At the ML-r²SCAN level, Ca2AgAl2 (space group Cmmm) shows a mean interband ε2 from 800 to 2500 nm of 25.2.
At the ML-r²SCAN level, orthorhombic Y₅Sc₁₀Ni₉S₃ (space group No. 44) shows a mean interband ε2 from 800 to 2500 nm of 33.9.
According to ML-r²SCAN, orthorhombic SPd₂ (space group No. 63) has a mean interband ε2 from 800 to 2500 nm of 29.9.
According to ML-r²SCAN, hexagonal Sr₃CoIn₃Ge₂ (space group No. 189) has a mean interband ε2 from 800 to 2500 nm of 23.5.
At the ML-r²SCAN level, tetragonal Ti₂Pd₉Cu (space group No. 123) shows a mean interband ε2 from 800 to 2500 nm of 37.3.
At the ML-r²SCAN level, monoclinic Ba₃Sr₄Zn₆In₂Ga₅Sn₅ (space group No. 12) shows a mean interband ε2 from 800 to 2500 nm of 27.4.
At the ML-r²SCAN level, WAu2Zn (space group P4/mmm) shows a mean interband ε2 from 800 to 2500 nm of 35.4.
At the ML-r²SCAN level, orthorhombic VIrRuPt (space group No. 47) shows a mean interband ε2 from 800 to 2500 nm of 56.8.